These calculated values have been blurred a little, so none is exact.

With exchange and correlation described by approximate r2SCAN, the (0 1 0) in-plane migration barrier (upper bound) for interstitial C diffusion in hafnium zirconate (Pc, ordered ferroelectric, q=+4) is 1.57 eV.
The upper bound on the 3D migration barrier obtained with approximate r2SCAN for interstitial Au diffusion in lanthanum sesquioxide (P-3m1, hexagonal, q=-1) (remark: In r2SCAN a form with the displaced host atom further from the guest, or the host further rearranged, lies up to 0.2 eV below the lowest compact form) is 2.23 eV.
Applied to interstitial Co diffusion in hafnium(IV) silicate (I4_1/amd, zircon-type, q=+1, unpaired electrons: 2) (remark: By the program's test, r2SCAN's top is a crossing of two electronic states, and not a smooth saddle), approximate r2SCAN gives the upper bound on the 3D migration barrier as 2.58 eV.
Method: approximate r2SCAN; property: (2 0 1) in-plane migration barrier (upper bound); structure: interstitial P diffusion in gallium sesquioxide (C2/m, β-phase, q=+3); value: about 2.32 eV.
The (0 1 0) in-plane migration barrier (upper bound) that approximate r2SCAN assigns to Ag migration by the interstitial mechanism in HfO2 (Pca21, polar orthorhombic, charge 0, unpaired electrons: 1) is about 1.42 eV.
With exchange and correlation described by approximate r2SCAN, the upper bound on the 3D migration barrier for interstitial vanadium diffusion in lanthanum sesquioxide (P-3m1, hexagonal, q=+5) (remark: The lowest form's or the saddle's largest moves, in the smaller cell and then in HSE06, add up to over 0.8 Å, so HSE06's value is less sure) is about 3.33 eV.
The approximate r2SCAN data give the upper bound on the 3D migration barrier for interstitial Sb diffusion in hafnium(IV) silicate (I4_1/amd, zircon-type, q=+3) as about 2.54 eV.
Here the (2 0 -1) in-plane migration barrier (upper bound) for interstitial Fe diffusion in gallium sesquioxide (C2/m, β-phase, q=+2, unpaired electrons: 4) is given by approximate r2SCAN as about 1.18 eV.
With the approximate r2SCAN functional, the upper bound on the 3D migration barrier for interstitial Au diffusion in tin(IV) oxide (P4_2/mnm, rutile, q=+3) works out to about 1.45 eV.
The approximate r2SCAN data give the (0 0 1) in-plane migration barrier (upper bound) for interstitial Al diffusion in indium gallium zinc oxide (P2/m, ordered crystalline, q=+3) (remark: r2SCAN's barrier changed by +0.46 eV from the smaller supercell to the larger, so it may not be converged in the cell's size; In r2SCAN a form with the displaced host atom further from the guest, or the host further rearranged, lies up to 0.2 eV below the lowest compact form) as about 2.3 eV.
Method: approximate r2SCAN; property: upper bound on the 3D migration barrier; structure: interstitial Ta diffusion in aluminum(III) oxide (C2/m, θ-phase, q=+2, unpaired electrons: 1); value: 3.05 eV.
[approximate r2SCAN] The upper bound on the 3D migration barrier for Au migration by the vacancy mechanism in Ti (P63/mmc, hcp, on Ti's site, paired with a vacancy of Ti) is 1.0 eV.
For a system consisting of interstitial He diffusion in tin(II) oxide (P4/nmm, tetragonal, q=0), the approximate r2SCAN upper bound on the 3D migration barrier is about 1.45 eV.
